# Approximate values from a learned model for known or invented materials (not first-principles results)

When an InGaAs (In content 87.5%)/InGaSb (In content 6.25%) heterostructure on GaSb(001) is calculated with ML-HSE06 with spin–orbit coupling (remark: this method failed a lab check), the electron barrier from the first layer into the second is 0.83 eV. We ran ML-HSE06 with spin–orbit coupling on a ZnS0.25Se0.5Te0.25/aluminum arsenide heterostructure on GaP(001) (remark: this method failed a lab check) and found that its electron barrier from the first layer into the second is -0.28 eV.